Machine-learning estimates, not calculations

{"formula": "wurtzite GaN", "case": "Hf_Ga substitutional defect as a nearest neighbour of Hf on the Ga sublattice", "xc": "estimated HSE06", "remark": "shallow levels aren't counted", "+2/+1 thermodynamic level below the CBM [eV]": 0.21}
{"formula": "β-Si3N4", "case": "nearest-neighbor pair of substitutional Re on the Si sublattice and a P_N substitution", "xc": "ML-predicted HSE06", "remark": "shallow levels aren't counted", "-2/-3 thermodynamic level below the CBM [eV]": 0.25}